Surrogate-model predictions

According to ML-predicted HSE06, the F-Al pair ($\mathrm{F_{C}}$–$\mathrm{Al_{Si}}$) in 4H-carborundum (No. 186) has a binding energy (positive if they attract) (between neutral defects) of 4.09 eV.
According to ML-estimated r2SCAN, diffusion of interstitial Ti in diamond-cubic germanium (neutral) has a migration barrier of 1.2 eV.
According to ML-estimated HSE06, As on Si's site next to Hf on Si's site in α-quartz SiO2 (P3221) has a binding energy (positive if they attract) (Fermi level at the valence band's top) of 0.26 eV.
According to ML-HSE06, Se on Si's site next to interstitial Mn in diamond cubic Si (Fd-3m) has a binding energy (positive if they attract) (Se_Si(0) + Mn_i(0) → Se_Si–Mn_i(0)) of 1.05 eV.
According to ML-predicted r2SCAN, C migration by the vacancy mechanism in In2O3 (Ia-3) (bixbyite, on O's site, paired with a vacancy of O, charge 0) has a migration barrier of 1.96 eV.
According to surrogate HSE06, the Cl-Zr pair ($\mathrm{Cl_{i}}$–$\mathrm{Zr_{Mg}}$) in rock-salt magnesium monoxide (remark: shallow levels aren't counted) has a transition level above valence band (+2/+1) of 3.19 eV.
According to estimated HSE06, the Mn-vacancy pair ($\mathrm{Mn_{i}}$–$\mathrm{V_{S}}$) in molybdenite (moly disulfide) (No. 194) has a binding energy (positive if they attract) (v_S(-1) + Mn_i(+1) → v_S–Mn_i(0)) of 2.53 eV.
According to ML-HSE06, Ca on La's site next to Nb on La's site in hexagonal La2O3 (P-3m1) has a binding energy (positive if they attract) (Ca_La(-1) + Nb_La(0) → Ca_La–Nb_La(-1)) of 0.16 eV.
According to estimated HSE06, Cl on O's site next to interstitial Li in rutile TiO2 (P42/mnm) has a binding energy (positive if they attract) (Cl_O(+3) + Li_i(+1) → Cl_O–Li_i(+4)) of -0.01 eV.
At the ML-predicted HSE06 level, the O-C pair ($\mathrm{O_{i}}$–$\mathrm{C_{O}}$) in corundum (aluminum(III) oxide) (remark: shallow levels aren't counted) shows a transition level above valence band (0/-1) of 4.85 eV.
According to ML-HSE06, the Zn-Ge pair ($\mathrm{Zn_{Ga}}$–$\mathrm{Ge_{Ga}}$) in hexagonal gallium mononitride has a binding energy (positive if they attract) (Ge_Ga(+1) + Zn_Ga(-1) → Ge_Ga–Zn_Ga(0)) of 0.52 eV.
At the ML-estimated r2SCAN level, Nb-vacancy-assisted migration of Nb-site Al in bcc columbium shows a migration barrier of 0.99 eV.